Machine-learning estimates, not calculations

Crystal & Functional & Remark & Work of interfacial separation [J/m^2] \\
\hline
Fd-3m Pd13Te3(100) on F-43m AlSb(100) & estimated r²SCAN+rVV10 & this method failed a lab check: work of separation & 2.82 \\
Pnma CaZrO3(001) on R-3m NaInS2(10-14) & estimated r²SCAN+rVV10 & - & 0.67 \\